* NaZr2HgF11 in No. 12: ML-r²SCAN+U formation energy -3.48 eV per atom
* Ni2Fe4O9 in No. 9: ML-r2SCAN formation energy -1.46 eV per atom
* ZnXe7At8F56 in No. 12: ML-r²SCAN+rVV10 formation energy -1.37 eV per atom
* Sr16H20RuN4O6 in No. 2: ML-r²SCAN+rVV10 formation energy -1.25 eV per atom